Machine-learning estimates, not calculations

crystal & space group & case & theory & remark & result \\
\hline
monoclinic HfO₂ & P2₁/c, No. 14 & Cr in an interstitial position next to Re replacing Hf & ML-predicted HSE06 & - & binding energy (positive if they attract) (Fermi level at mid-gap) 0.26 eV \\
4H-SiC & P63mc & Sc on C's site next to interstitial O & ML-predicted HSE06 & - & binding energy (positive if they attract) (between neutral defects) 1.56 eV \\
sapphire (Al₂O₃) & - & Mo replacing Al next to Mg replacing Al & surrogate HSE06 & shallow levels aren't counted & transition level above valence band (+2/+1) 2.05 eV \\